Predictions of a model fitted to DFT

We ran an ML model of a learned potential on amorphous Si71Sb23Ta6 oxide and found that its mass density ρ_m is 2.99 g/cm³.
When melt-quenched amorphous As39Te34Ge12Se8Al7 is calculated with an ML model of a learned potential, the mass density ρ_m is 4.90 g/cm³.
We ran an ML model of a learned potential on amorphous Al53As30Mg10Y7 oxide and found that its mass density ρ_m is 3.44 g/cm³.
We ran an ML model of a learned potential on amorphous Sb31Si11Se27S31 and found that its mass density ρ_m is 3.99 g/cm³.
When melt-quenched amorphous Si0.68Ta0.18Y0.14O1.52N0.33 is calculated with an ML model of a learned potential, the mass density ρ_m is 3.84 g/cm³.
We ran an ML model of a learned potential on amorphous Ge10Ga6As5Se30Te49 and found that its mass density ρ_m is 5.01 g/cm³.
We ran an ML model of a learned potential on melt-quenched amorphous Ga59Te21Se15Sb5 and found that its mass density ρ_m is 4.99 g/cm³.
We ran an ML model of a learned potential on melt-quenched amorphous Sc0.58Si0.42O0.89N0.55 and found that its mass density ρ_m is 3.43 g/cm³.
When amorphous Ge39As23Se38 is calculated with an ML model of a learned potential, the mass density ρ_m is 4.64 g/cm³.
We ran an ML model of a learned potential on amorphous Sb27S4Se36Te33 and found that its mass density ρ_m is 5.43 g/cm³.
We ran an ML model of a learned potential on melt-quenched amorphous S46Sb24Ge18Si10Se2 and found that its mass density ρ_m is 3.59 g/cm³.
When melt-quenched amorphous Ge39Se27Sb21Te13 is calculated with an ML model of a learned potential, the mass density ρ_m is 5.18 g/cm³.
When melt-quenched amorphous TiO2–Al2O3–Y2O3 (71 mol% TiO2, 18.1 mol% Al2O3, 11 mol% Y2O3) is calculated with an ML model of a learned potential, the mass density ρ_m is 4.26 g/cm³.
When Si–Sc–O–N glass (33.9 at.% Si, 3.4 at.% Sc, 42.7 at.% O and 20.1 at.% N) is calculated with an ML model of a learned potential, the mass density ρ_m is 2.64 g/cm³.
We ran an ML model of a learned potential on amorphous Si69Ta31 oxynitride with 23% N and found that its mass density ρ_m is 4.08 g/cm³.
When melt-quenched amorphous SiO2–Sc2O3–Y2O3–TiO2 (70.8 mol% SiO2, 13.7 mol% Sc2O3, 10.6 mol% Y2O3, 5 mol% TiO2) is calculated with an ML model of a learned potential, the mass density ρ_m is 3.08 g/cm³.
When amorphous As21S35Te44 is calculated with an ML model of a learned potential, the mass density ρ_m is 4.49 g/cm³.
When melt-quenched amorphous La0.54Si0.28Sc0.18O1.19N0.3 is calculated with an ML model of a learned potential, the mass density ρ_m is 5.09 g/cm³.
When melt-quenched amorphous SiO2–La2O3–Y2O3 (68.4 mol% SiO2, 22.4 mol% La2O3, 9.2 mol% Y2O3) is calculated with an ML model of a learned potential, the mass density ρ_m is 4.26 g/cm³.
When melt-quenched amorphous SiO2-Ta2O5-Al2O3 (molar ratio 89.5:8.3:2.2) is calculated with an ML model of a learned potential, the mass density ρ_m is 2.91 g/cm³.
We ran an ML model of a learned potential on melt-quenched amorphous Se61Ga21Si13Ge5 and found that its mass density ρ_m is 4.04 g/cm³.
We ran an ML model of a learned potential on melt-quenched amorphous Te48Si30Ga22 and found that its mass density ρ_m is 4.53 g/cm³.
When melt-quenched amorphous Si0.49La0.47Ti0.04O1.22N0.36 is calculated with an ML model of a learned potential, the mass density ρ_m is 4.70 g/cm³.
We ran an ML model of a learned potential on amorphous Si69Mg31 oxynitride with 39% N and found that its mass density ρ_m is 2.73 g/cm³.
We ran an ML model of a learned potential on melt-quenched amorphous S48Se33Sb19 and found that its mass density ρ_m is 3.77 g/cm³.
When melt-quenched amorphous SiO2-MgO (molar ratio 82:18) is calculated with an ML model of a learned potential, the mass density ρ_m is 2.28 g/cm³.
We ran an ML model of a learned potential on melt-quenched amorphous Si0.52Ta0.33Al0.15O1.09N0.67 and found that its mass density ρ_m is 4.67 g/cm³.
When melt-quenched amorphous SiO2–SrO–Al2O3 (54.4 mol% SiO2, 34.4 mol% SrO, 11.1 mol% Al2O3) is calculated with an ML model of a learned potential, the mass density ρ_m is 3.13 g/cm³.
We ran an ML model of a learned potential on amorphous Ti48Si31Sr21 oxide and found that its mass density ρ_m is 3.69 g/cm³.
When amorphous Si46Ta39Al10Y5 oxide is calculated with an ML model of a learned potential, the mass density ρ_m is 4.31 g/cm³.
We ran an ML model of a learned potential on melt-quenched amorphous SiO2–Y2O3–SrO (75.3 mol% SiO2, 17.6 mol% Y2O3, 7.1 mol% SrO) and found that its mass density ρ_m is 3.29 g/cm³.
When amorphous Se73Ta20Ti7 oxide is calculated with an ML model of a learned potential, the mass density ρ_m is 4.38 g/cm³.